Estimates for ideal, clean interfaces

crystal, method, remark, work of separation [J/m²]
Nb2GaC(0001)/DyH2(111) interface, estimated r2SCAN+rVV10, -, 2.58
Pa(101)/NaLuS2(10-14) interface, estimated r2SCAN+rVV10, this method failed a lab check: work of separation, 1.38
SrWO4(112)/YF3(101) interface, estimated r2SCAN+rVV10, -, 1.18
RbI(100)/AlGaAs2(100) [zincblende (110)] interface, estimated r2SCAN+rVV10, -, 0.25
CoPt(001)/tetragonal YSi2(001) interface, estimated r2SCAN+rVV10, -, 4.06
P-6m2 WC(11-20) on Pm-3m CoGa(110), estimated r2SCAN+rVV10, -, 3.89
R-3 ScCl3(0001) on I-42d AgAlTe2(103), estimated r2SCAN+rVV10, -, 0.17
TiB2(0001)/Pt2Si(101) interface, estimated r2SCAN+rVV10, -, 4.58
GaP(100)/Sr3BiN(100) interface, estimated r2SCAN+rVV10, -, 1.69
P63/mmc Ru(10-10) on Pnnm FeAs2(010), estimated r2SCAN+rVV10, this method failed a lab check: work of separation, 3.22
R-3m SrSn2As2(0001) on P63/mmc Mg(0001), estimated r2SCAN+rVV10, -, 0.65
Pm(0001)/ThTe(110) interface, estimated r2SCAN+rVV10, -, 1.89